# Surrogate-model predictions (not calculations)

Formula	Symmetry	Theory	Phonon-limited resistivity at 300 K [μΩ cm]
rhombohedral ScHf<sub>2</sub>B<sub>4</sub>N	R-3m	ML-r2SCAN meta-GGA	9.8
tetragonal copper sulfide CuS	P4/nmm	ML-PBEsol + SOC	26.9